Estimates, from a fitted model

Columns: ML-estimated energy gap [eV]; ML-estimated formation energy [eV/atom]; ML-estimated bulk modulus [GPa]; ML-estimated melting temperature T_m [K]
Cd0.18Ca2.82S2O8 = 6.49, -2.6, 64, 1422
Pd(CrO4)2 = 1.18, -1.3, 33, 781
Ba0.05Ca0.95ZnSO = 3.93, -2.1, 75, 1648
Na3FeLa2O6 (P21/c) = 2.71, -2.6, 90, 1539
As3Pb2S4NO17 = 4.29, -1.3, 32, 773
NiWSe4 = 0.46, -0.41, 54, 1149
K2CuS2 = 1.75, -1.0, 28, 948
BaTa4S11 = 0.93, -1.2, 48, 1584
Ca3P2Se8 = 2.22, -1.1, 36, 1175
SmYTaVO8 = 3.70, -3.3, 140, 2082
CsYHgS3 = 3.17, -1.5, 34, 1305
Rb2CuSi4O10 = 3.51, -2.7, 48, 1321
Li2Zr0.75Ti0.25TeO6 = 3.74, -2.4, 120, 1549
IS4Cl3O4 = 2.73, -0.63, 11, 343
Ba1.724H2.447Cl0.97Br0.03 = 3.20, -1.3, 31, 1096
Cu2Se3I2O13 = 2.79, -0.70, 32, 752
Mg(GaTe2)2 = 1.80, -0.60, 30, 1076
Ba5Ti4O13 = 3.38, -3.4, 110, 1814
La1.94Ce0.06C2N4S = 3.59, -1.1, 73, 1484
Na0.8Cs0.2AlH2CO5 = 6.62, -2.0, 44, 882
Rb2Sb8Se3 = 1.15, -0.37, 20, 742
Ba3Al1.9Ga0.1P4 = 1.69, -1.2, 47, 1684
Sb2S2.85Se0.15 = 1.61, -0.28, 28, 801
ZnInAsS = 1.47, -0.59, 64, 1425